Task: estimate the ML-r2SCAN with hybrid band edges result for the interface between a-Ca2Sc2O5 and GaN (remark: a learned potential made the glass; this method failed a lab check).
Answer: conduction-band offset ΔEc (Ca2Sc2O5 minus GaN) 1.57 eV

Task: estimate the ML-r2SCAN+rVV10 result for a neutral Cu vacancy in Tl2Cu2GeTe4 (Ibam) (Cu-rich).
Answer: E_form 0.17 eV

Task: estimate the ML-HSE06 result for the (110) surface of Ra6Te3SeS2 (C2/m) (from the bulk band edges).
Answer: ionization potential (IP) 4.93 eV

Q: What does ML-r2SCAN give for the AlCu/a-HfO2 interface (remark: a learned potential made the glass; this method failed a lab check)?
A: The eWF is 3.57 eV.